Output of a DFT surrogate for known or invented materials (not first-principles results)

When TaPdIr (space group Pnma) is calculated with ML-r2SCAN, quasi-harmonic to first order, the mean linear thermal expansion at 300 K by r2SCAN is 7.6 10⁻⁶/K.
When Zn8In7Ni8Au6 (space group Pnma) is calculated with ML-r2SCAN meta-GGA, the shear modulus is 35.3 GPa.
When a monolayer WSe2 channel with an a-InLaO3 dielectric is calculated with ML-r2SCAN with hybrid band edges (remark: a learned potential made the glass; this method failed a lab check), the electron barrier is 1.03 eV.
When amorphous Ga0.82Y0.18OxNy (N/(N+O) = 0.09) is calculated with ML-r2SCAN meta-GGA (remark: a learned potential made the glass), the formation energy is -2.34 eV/atom.
We ran ML-r2SCAN meta-GGA on Ba2TlInO5 (space group P-1) (T/K = 300) and found that its isotopically pure lattice thermal conductivity is 1.70 W/(m K).
We ran ML-r2SCAN+rVV10 with HSE06 band edges on I41md NbP(001) on P-4m2 AlInAs2(100) [zincblende (110)] (remark: this method failed a lab check) and found that its electron barrier is 0.76 eV.
When Hf3O3N2 (space group Cmc2_1) is calculated with ML-r2SCAN meta-GGA (remark: without LO-TO splitting), the top optical phonon is 803 cm⁻¹.
When the Zn_S defect in Na2Mg3Tl2ZnS6 (space group P-1) is calculated with ML-r2SCAN with HSE06 band edges (remark: further charges may be stable), the transition level above valence band (+1/0) is 1.78 eV.